Rough figures, taken from calculations and perturbed at random

approximate HSE06 run on hafnon, HfSiO4, Si_Hf-V_Hf complex (remark: Si_Hf–v_Hf(-4) may not be converged) finished: transition level below conduction band (-2/-4) = 5.65 eV